Estimated by a model fitted to DFT

Formula  Symmetry  System  Theory  Remark  Result
tetragonal SrTiO3  I4/mcm  Fe on Ti's site next to Hf on Sr's site  ML-estimated hybrid DFT (HSE06)  shallow levels aren't counted  charge-state transition level (2+/3+) referenced to the VBM 0.74 eV
2H-tungsten(IV) selenide  P63/mmc  Ta–As complex (Ta_W–As_Se)  surrogate hybrid DFT (HSE06)  shallow levels aren't counted  charge-state transition level (-/0) referenced to the VBM 0.32 eV